Estimates from a network trained on simulations for real and hypothetical materials (not simulated directly).

compound	space group	system	theory	remark	result
AgGeSbO5	No. 15	aluminum-on-germanium substitution (Al_Ge)	ML-r2SCAN with HSE06 band edges	further charges may be stable	(0/-1) level relative to the valence band maximum 1.14 eV
Ta2Ga	I4/mcm	-	ML-r2SCAN	-	estimated band gap 0.00 eV
monolayer BiOBr on Au(110)	-	-	ML-r2SCAN+rVV10	-	unrelaxed W_sep 0.45 J/m²
(001) MnBO3 surface	No. 15	-	an ML model of the study of adsorption in HSE06 (starting from r2SCAN's structures)	-	adsorption energy E_ads of OH calculated with the HSE06 hybrid functional 1.51 eV